Zr3ScC3P (space group P4/mmm, no. 123); ML-r2SCAN; formation energy -1.08 eV/atom
TaON (space group C2/m, no. 12), vanadium replacing Ta; ML-HSE06 (remark: further charges may be stable); transition level above valence band (0/-1) 1.81 eV
Cd4ScY3Li4Cl24 (space group P-31c, no. 163); ML-r2SCAN; shear modulus 9.5 GPa
Bi49Sr3Ba7O9 (space group I4_1/amd, no. 141); ML-r2SCAN; shear modulus 12.1 GPa
cubic CsPbF3(110) grown on hexagonal CdS(11-20); ML-r2SCAN+rVV10 (remark: this method failed a lab check); work of separation 0.47 J/m²
ordered Zr0.5Ti0.5O2 (space group P2/c, no. 13), Nb replacing Zr; ML-DD-RSH-CAM (remark: further charges may be stable); transition level above valence band (0/-1) 4.50 eV
InSb0.4375P0.5625/Ga0.5625In0.4375Sb heterojunction (substrate: In0.75Al0.25As(001)); ML-HSE06 + SOC (remark: this method failed a lab check); electron barrier from the first layer into the second 0.37 eV
ZnGeP2 (space group P-4m2, no. 115), P antisite on the Ge site, in the growth limit that most favours this defect; ML-r2SCAN+rVV10 with HSE06 band edges (remark: further charges may be stable); formation energy with Fermi level in mid gap 0.81 eV
Ga4Tb3Dy (space group Im-3m, no. 229); ML-PBEsol; shear modulus 36.4 GPa
rhombohedral Sb(01-15)/cubic SrN2O6(100); ML-r2SCAN+rVV10 with HSE06 band edges (remark: this method failed a lab check); electron barrier 0.71 eV
RuAl2 (space group Fddd), Ge on Al's site; ML-r2SCAN with HSE06 band edges (remark: further charges may be stable); transition level above valence band (+1/0) 0.54 eV
PtRhTi (space group P6_3/mmc, no. 194); ML-r2SCAN, from the Fermi surface; mean plasma frequency 3.65 eV
AlN(000-1) with a ZrGe2 overlayer; ML-r2SCAN with HSE06 band edges (remark: this method failed a lab check); electron barrier 2.67 eV
In0.5625Al0.4375As0.9375P0.0625/MgSe on AlP0.375Sb0.625(110); ML-HSE06 + SOC (remark: this method failed a lab check); hole barrier from the first layer into the second 1.73 eV
RhRaCsS3 (space group R-3m, no. 166); ML-r2SCAN; electron effective mass 0.71 m_e
CrCdF6 (space group I-42m, no. 121); ML-HSE06; electronic permittivity 2.47
amorphous 56.2Al2O3–43.8BaO (mol%); ML-r2SCAN (remark: a learned potential made the glass); static dielectric constant 10.2
NpCl3 (space group P6_3/m, no. 176); ML-r2SCAN (remark: without LO-TO splitting); highest zone-center phonon 247 cm-1
Bi4Te3Se3 (space group R3m); ML-r2SCAN; hole mass 0.41 m_e
Y2GeO5 (space group C2/c, no. 15); ML-HSE06; static dielectric constant 11.0
Mn7Au (space group P-6m2, no. 187), Mn–Au exchange defect, charge: 0; ML-r2SCAN; energy to exchange two nearby atoms 0.15 eV
Co3Fe13(111) (space group P4/mmm, no. 123); ML-r2SCAN; work function 4.21 eV
ZrSiSe–1L HfS2 interface; ML-r2SCAN+rVV10 with HSE06 band edges (remark: this method failed a lab check); electron barrier 0.29 eV
In0.75Al0.125Ga0.125P/Cd0.125Mg0.875Se0.9375Te0.0625 heterojunction (substrate: Al0.5Ga0.5P(001)); ML-HSE06 + SOC (remark: this method failed a lab check); electron barrier from the first layer into the second -0.07 eV